According to ML-r2SCAN, Ta6Al13Ag4Au (space group Immm) has a ρ × λ (worst axis) of 39.2 ×10⁻¹⁶ Ω m².